Values estimated by a neural network for known or invented materials (not simulated directly).

Ca3LaSn2 [Pmc2_1] | ML-r2SCAN meta-GGA | plasma frequency 1.2 eV
MnNi3 [Pm-3m], (111) facet | ML-r2SCAN meta-GGA | F adsorption energy (r2SCAN) -0.9 eV